We used a machine-learned model to estimate what the named method would give for every value below; these are not calculations or measurements. Some random noise has been added.

Note that the surrogate HSE06 defect-pair binding energy (all species neutral, positive for attraction) for a pair of adjacent defects in ZrSiO4 (I41/amd) comprising a vacant O site and substitutional Mn on the Zr site is about 4.2 eV.
When Re occupying one Mo site and a single Sc adatom in adjacent positions in the monolayer MoS2 lattice is treated with surrogate HSE06, the pair stabilization energy (energy saved by combining two neutral defects into a neutral complex) is 1.44 eV.
Result for a vacant Ca site as a nearest neighbour of interstitial Zn in fluorite CaF2, surrogate HSE06 level, defect binding energy (pair and separate parts all uncharged, positive means bound): 9.22 eV.
We consider a defect pair in bulk hexagonal BN with an extra Li atom between lattice sites next to a single W interstitial, for which the surrogate HSE06 neutral binding energy (referenced to the two isolated neutral defects, positive if pairing is favoured) is 1.56 eV.
At the surrogate HSE06 level, the defect binding energy (pair and separate parts all uncharged, positive means bound) for the 1NN complex of a vacancy on the S sublattice with the Ta-on-Zn substitution in zinc-blende ZnS is 1.84 eV.
For the nearest-neighbour pair of the As_Ce substitutional defect and the Cu_i defect in fluorite CeO2 (remark: all defects neutral), surrogate HSE06 gives the binding energy as about 2.5 eV.
In this work, the neutral-pair binding energy (positive when the pair is more stable than its separate neutral parts) for the first-neighbour pair formed by interstitial vanadium and the Mn_Al substitutional defect in θ-Al2O3 at the surrogate HSE06 level is 3.9 eV.
Checked the surrogate HSE06 binding energy (neutral pair relative to its separate neutral parts, positive if bound) for the Be_Si substitutional defect immediately neighbouring a single Mn atom replacing Si in HfSiO4 (I41/amd) and got about 2.2 eV.
For a single W atom replacing Al adjacent to Si at a site normally held by As in AlAs (F-43m), the binding energy (separated minus paired, all defects neutral) at the surrogate HSE06 level of theory is 0.8 eV.
The complex binding energy (sum of the two neutral formation energies minus that of the neutral pair) for C occupying one N site in the first coordination shell of the Se-on-N substitution in Si3N4 (P63/m), according to surrogate HSE06, is 4.3 eV.
Going by surrogate HSE06, the pairwise binding energy for the Sn vacancy and Cl at an interstitial site on neighbouring sites in SnO (remark: all defects neutral) should be about 0.7 eV.
We consider a pair of adjacent defects in cuprite Cu2O comprising one Pt atom in an interstitial position and La occupying one Cu site, for which the surrogate HSE06 binding energy (drop in energy from two distant neutral defects to one neutral pair) is about 1.8 eV.
As for the nearest-neighbour pair of the O_N substitutional defect and an extra Na atom between lattice sites in AlN (P63mc), the pair stabilization energy (energy saved by combining two neutral defects into a neutral complex) with surrogate HSE06 comes out at 1.34 eV.
In surrogate HSE06, the binding energy (neutral pair relative to its separate neutral parts, positive if bound) associated with a pair of adjacent defects in bulk hexagonal BN comprising the Ru interstitial and the Nb interstitial is 1.8 eV.
